| formula | method | remark | result |
|---|---|---|---|
| Cm InGa3N4(010) [wurtzite (11-20)] on Pbam PbZrO3(001) | ML-r2SCAN+rVV10 with HSE06 band edges | - | valence offset (film less substrate) 0.8 eV |
| P213 RhSi(111) on F-43m InAs(100) | ML-r2SCAN+rVV10 with HSE06 band edges | this method failed a lab check | electron barrier -0.2 eV |